A fitted model's guesses for known or invented materials (not calculations).

[ML-r²SCAN] H dissolved in Au at 450 K: intergranular segregation free energy = -0.15 eV
[ML-r²SCAN] Te dissolved in Cu at 650 K: intergranular segregation free energy = -0.94 eV
[ML-r²SCAN] Pt in Rh at 650 K: intergranular segregation free energy = -0.22 eV
[ML-r²SCAN] Be dissolved in Ni at 800 K: intergranular segregation free energy = -0.38 eV
[ML-r²SCAN] Cd dissolved in Ni at 800 K: intergranular segregation free energy = -0.72 eV
[ML-r²SCAN] Re in Cu at 500 K: intergranular segregation free energy = -0.26 eV
[ML-r²SCAN] Zr dissolved in Ru at 650 K: intergranular segregation free energy = -0.63 eV
[ML-r²SCAN] Cd dissolved in Au at 800 K: intergranular segregation free energy = -0.22 eV